Cs15Ta5Te15S3O2 in R3; ML-r2SCAN + SOC; spin-orbit-induced spin splitting in the conduction band: 0.5 meV
MgIn4S7 in P-3m1; ML-r2SCAN + SOC; spin-orbit-induced spin splitting in the conduction band: 0.0 meV
Th3As4 in I-43d; ML-r2SCAN + SOC; spin-orbit-induced spin splitting in the conduction band: 0.0 meV
KScCl4 in Pbcn; ML-r2SCAN + SOC; spin-orbit-induced spin splitting in the conduction band: 0.0 meV
NiTeO3 in P21/m; ML-r2SCAN + SOC; spin-orbit-induced spin splitting in the conduction band: 0.0 meV
Na8Au7I24Cl in Cc; ML-r2SCAN + SOC; spin-orbit-induced spin splitting in the conduction band: 5.1 meV
Rb2BiHBr6 in Cm; ML-r2SCAN + SOC; spin-orbit-induced spin splitting in the conduction band: 49.3 meV
H21CN34 in C2/c; ML-r2SCAN + SOC; spin-orbit-induced spin splitting in the conduction band: 0.0 meV
Mg3Ce2ZrP6 in C2/m; ML-r2SCAN + SOC; spin-orbit-induced spin splitting in the conduction band: 0.0 meV
Rb2Na3AuO4 in C2/m; ML-r2SCAN + SOC; spin-orbit-induced spin splitting in the conduction band: 0.0 meV
Cs4Li2ScAlF12 in P2/m; ML-r2SCAN + SOC; spin-orbit-induced spin splitting in the conduction band: 0.0 meV
C13H11F6N4As in P2_1/m; ML-r2SCAN + SOC; spin-orbit-induced spin splitting in the conduction band: 0.0 meV
SnTa2O6 in C2/m; ML-r2SCAN + SOC; spin-orbit-induced spin splitting in the conduction band: 0.0 meV
K3BiV2O8 in P-3m1; ML-r2SCAN + SOC; spin-orbit-induced spin splitting in the conduction band: 0.0 meV
C15H10KNO5 in P2_1; ML-r2SCAN + SOC; spin-orbit-induced spin splitting in the conduction band: 0.0 meV
Nb2Mg3Te8 in Pbam; ML-r2SCAN + SOC; spin-orbit-induced spin splitting in the conduction band: 0.0 meV
GaMgOSe in P4/nmm; ML-r2SCAN + SOC; spin-orbit-induced spin splitting in the conduction band: 0.0 meV
Sr3Ce2ThP6 in P4/m; ML-r2SCAN + SOC; spin-orbit-induced spin splitting in the conduction band: 0.0 meV
Rb2TiP2 in Ibam; ML-r2SCAN + SOC; spin-orbit-induced spin splitting in the conduction band: 0.0 meV
K4V2O3(SO4)4 in P-1; ML-r2SCAN + SOC; spin-orbit-induced spin splitting in the conduction band: 0.0 meV
Ba3SrCa4Cu4O12 in P-1; ML-r2SCAN + SOC; spin-orbit-induced spin splitting in the conduction band: 0.0 meV
ZrIrSb in F-43m; ML-r2SCAN + SOC; spin-orbit-induced spin splitting in the conduction band: 1.8 meV
Cs2PtTe4Se12 in P-4b2; ML-r2SCAN + SOC; spin-orbit-induced spin splitting in the conduction band: 4.6 meV
CaSiSbAs in Cc; ML-r2SCAN + SOC; spin-orbit-induced spin splitting in the conduction band: 4.4 meV